Calculated results with some random noise added

When the 1NN complex of the Cd-on-Ga substitution with B substituting for Ga in alpha-GaN is calculated with approximate HSE06, the binding energy (positive if they attract) (B_Ga(0) + Cd_Ga(-1) → B_Ga–Cd_Ga(-1)) is -0.14 eV.

We ran approximate r2SCAN on N_O + V_O complex [+1] in α-quartz SiO2 (remark: r2SCAN's barrier changed by -0.33 eV from the smaller supercell to the larger, so it may not be converged in the cell's size; In r2SCAN a form with the empty site further from the guest, or the host further rearranged, lies up to 1.1 eV below the lowest compact form; The r2SCAN search in 72 sites also met a path whose top is at only about 3.4 eV) and found that its hopping barrier for long-range diffusion (in all three dimensions) is 4.12 eV.

When Ga substituting for In next to a Ti_In substitution in cubic In2O3 is calculated with approximate HSE06, the pair binding energy (Ga_In(+1) + Ti_In(+1) → Ga_In–Ti_In(+2)) is 0.3 eV.

When O on C's site next to a vacancy of C in 4H-SiC is calculated with approximate HSE06, the distance of the +1/0 level below the conduction band is 1.11 eV.

When substitutional Si on the Ge site and substitutional Al on the Ge site on neighbouring sites in quartz-type GeO2 is calculated with approximate HSE06, the charge transition level (0/-1) below the conduction band minimum is 4.14 eV.

When substitutional As on the Si site in the first coordination shell of Se at a site normally held by Si in silicon is calculated with approximate HSE06, the ε(+1/0) above the valence band maximum is 1.51 eV.

We ran approximate r2SCAN on interstitially diffusing Sn in the +4 charge state in monoclinic ZrO2 and found that its hopping barrier for long-range diffusion (along [1 0 1]) is 2.28 eV.

When Sn in place of one C atom beside Sn at a C site in diamond is calculated with approximate HSE06 (remark: Sn_C–Sn_C(+1) may not be converged), the fixed-charge binding energy (q = +1) is -2.49 eV.

We ran approximate r2SCAN on Hf on interstitial sites [+4] in Al2O3 (corundum) (remark: 1 of the search's elastic bands or relaxations gave no result, which could hide a lower path) and found that its migration barrier (in all three dimensions) is 3.94 eV.

We ran approximate HSE06 on the Si_Hf-Ti_Hf pair in monoclinic HfO2 (remark: some electrons of Si_Hf–Ti_Hf(-3) may be the host's own) and found that its -2/-3 thermodynamic level (from VBM) is 5.27 eV.

When the Ga interstitial with charge +1 in bulk 2H-WS2 is calculated with approximate HSE06 (remark: r2SCAN's barrier changed by -0.15 eV from the smaller supercell to the larger, so it may not be converged in the cell's size), the rate-limiting migration barrier (within the (0 0 1) plane) is 1.18 eV.

We ran approximate HSE06 on a complex of a Mg_Zn substitution and Sn replacing a Zn atom in wurtzite ZnO and found that its binding energy in the neutral charge state is -0.06 eV.

We ran approximate HSE06 on an Y_Sn substitution beside F replacing an O atom in romarchite (SnO) (remark: F_O–Y_Sn(0) has rearranged away from the named sites) and found that its pair binding energy (F_O(+1) + Y_Sn(+1) + 2 e⁻ → F_O–Y_Sn(0)) is 0.71 eV.

When phosphorus substituting for silicon paired with the silicon vacancy in zircon, ZrSiO4 is calculated with approximate HSE06 (remark: P_Si–v_Si can rearrange into a lower defect; v_Si can rearrange into a lower defect), the association energy for P_Si(+1) + v_Si(-4) → P_Si–v_Si(-3) is 1.39 eV.

When the N vacancy in orthorhombic Si2N2O is calculated with approximate HSE06 (remark: v_N can rearrange into a lower defect; at or just beyond a band edge in HSE06), the E(-2/-3) − E_VBM is 6.84 eV.

When a complex of As replacing a Ga atom and a vacancy on the Ga site in zinc-blende GaAs (F-43m) is calculated with approximate HSE06 (remark: As_Ga–v_Ga(+1) can rearrange into a lower defect; As_Ga–v_Ga can rearrange into a lower defect), the +1/0 charge-state transition energy above the VBM is 0.27 eV.

We ran approximate HSE06 on Si on the B site next to a V_B vacancy in cubic BN and found that its binding energy of the -1 complex is 1.81 eV.

We ran approximate r2SCAN on Ge_Au with a neighbouring V_Au in fcc Au and found that its diffusion barrier (in all three dimensions) is 0.09 eV.

When La on Hf's site next to Y on Zr's site in HfZrO4 (Pc) (an ordered alloy) is calculated with approximate HSE06 (remark: the host may rearrange around La_Hf–Y_Zr(+2); the host may rearrange around La_Hf–Y_Zr(+1)), the position of the +2/+1 level above the VBM is 0.36 eV.

We ran approximate HSE06 on the Hf_Si-V_N complex in β-Si3N4 and found that its charge-conserving binding energy for Hf_Si(0) + v_N(+3) → Hf_Si–v_N(+3) is 0.85 eV.

When a complex of N at an O site and a H_i interstitial in rock-salt MgO is calculated with approximate HSE06 (remark: N_O–H_i(+4) may not be converged), the energy of the +4/+1 transition above the valence band top is 0.4 eV.

When Ta in interstitial configuration in the +2 charge state in CaF2 (fluorite-type, unpaired electrons: 1) is calculated with approximate r2SCAN, the migration energy (in all three dimensions) is 3.33 eV.